## monoclinic Ag2 Sc1 Se4 Y1 [P2/m]
ML-hybrid DFT (HSE06) results
high-frequency relative permittivity: 7.9

## MgBiP4O12 [C2/c]
ML-r²SCAN+U and HSE06 results
high-frequency relative permittivity: 2.8